# Learned estimates of DFT results for real and hypothetical materials (not simulated directly)

| compound | space group | case | method | remark | transition level above valence band (+1/0) [eV] |
|---|---|---|---|---|---|
| Li4Y3ScS8 | R-3m, no. 166 | vacancy on the S sublattice | ML-DD-RSH-CAM | further charges may be stable | 3.11 |
| NaGaSe2 | I-42d, no. 122 | Fe dopant on a Ga site | ML-DD-RSH-CAM | further charges may be stable | 0.04 |
| ordered Mg0.75Zn0.25O | Cm, no. 8 | Ni dopant on a Mg site | ML-HSE06 hybrid DFT | further charges may be stable | 1.35 |
| Na3Sn2HF6 | R-3c, no. 167 | vacancy on the F sublattice | ML-HSE06 hybrid DFT | further charges may be stable | 2.94 |
| Ca3ZrSi2O9 | P21/c | Co on Si's site | ML-r²SCAN with HSE06 band edges | further charges may be stable | 1.26 |
| CaAgScS3 | P21/m, no. 11 | vanadium dopant on a Sc site | ML-HSE06 hybrid DFT | further charges may be stable | 0.01 |
| CaLu2HfSe2S4 | C2/c, no. 15 | vacancy on the Se sublattice | ML-DD-RSH-CAM | further charges may be stable | 2.50 |
| GeS2 | I-42d | As on Ge's site | ML-r²SCAN with HSE06 band edges | further charges may be stable | 1.81 |
| Mg2InPN4 | Pmn21, no. 31 | Li dopant on a Mg site | ML-DD-RSH-CAM | further charges may be stable | 0.29 |
| SrTeSe2 | Pm, no. 6 | Br dopant on a Se site | ML-DD-RSH-CAM | further charges may be stable | 0.97 |
| Li4Ca2ThAs4 | Immm, no. 71 | vacancy on the As sublattice | ML-HSE06 hybrid DFT | further charges may be stable | 0.80 |
| CuScS2 | P3m1, no. 156 | Zr dopant on a Sc site | ML-r²SCAN with HSE06 band edges | further charges may be stable | 1.55 |
| Ra4CuAsS3 | P-3m1, no. 164 | Se dopant on an As site | ML-r²SCAN+rVV10 with HSE06 band edges | further charges may be stable | 1.29 |
| La3AlO6 | Cmc21, no. 36 | Y dopant on a La site | ML-r²SCAN with HSE06 band edges | further charges may be stable | 0.76 |
| MgCdZnO3 | P21/m, no. 11 | vacancy on the O sublattice | ML-r²SCAN with HSE06 band edges | further charges may be stable | 2.00 |
| LaPS | Pnma | S vacancy | ML-r²SCAN with HSE06 band edges | further charges may be stable | 0.73 |
| ZnCN2 (zinc cyanamide) | I-42d, no. 122 | Al dopant on a Zn site | ML-DD-RSH-CAM | further charges may be stable | 4.86 |
| PtGeSe | Pca21, no. 29 | Br dopant on a Se site | ML-DD-RSH-CAM | further charges may be stable | 0.73 |
| beta-tellurium trioxide | - | F dopant on a Te site | ML-HSE06 hybrid DFT | further charges may be stable | 1.62 |
| Cu2BaGeSe4 | Pmn21, no. 31 | Cr dopant on a Cu site | ML-DD-RSH-CAM | further charges may be stable | 1.31 |
| FeO4 | C2221 | Cl on O's site | ML-HSE06 hybrid DFT | further charges may be stable | 1.19 |
| Ca2OBr2 | Ibam, no. 72 | O self-interstitial | ML-r²SCAN with HSE06 band edges | further charges may be stable | 0.82 |
| HfSiO4 | I41/amd | Y on Hf's site | ML-PBE0 | further charges may be stable | 0.28 |
| NaAlSi2N4 | I-4, no. 82 | O dopant on a N site | ML-HSE06 hybrid DFT | further charges may be stable | 4.49 |
| C7H7N3 | Pca21, no. 29 | H self-interstitial | ML-r²SCAN with HSE06 band edges | further charges may be stable | 1.54 |
| In7GaP8 | F-43m | Ge on Ga's site | ML-HSE06 hybrid DFT | further charges may be stable | 1.40 |
| Cu3In2GaSe6 | C2 | Mg on Cu's site | ML-r²SCAN with HSE06 band edges | further charges may be stable | 0.93 |
| Ag3PS4 (silver tetrathiophosphate) | Pmn21, no. 31 | As dopant on a S site | ML-HSE06 hybrid DFT | further charges may be stable | 0.18 |
| DyZn2Sn2P6N3 | C2 | Sb on Sn's site | ML-HSE06 hybrid DFT | further charges may be stable; 4f levels left out | 1.19 |
| MgCrO4 (magnesium chromate) | Cmcm, no. 63 | Li dopant on a Mg site | ML-r²SCAN with HSE06 band edges | further charges may be stable | 0.65 |
| Th2CuGaSe5 | Cmc21 | Ga on Cu's site | ML-HSE06 hybrid DFT | further charges may be stable | 0.98 |
| CuSbS3 | R-3 | W on Sb's site | ML-HSE06 hybrid DFT | further charges may be stable | 0.57 |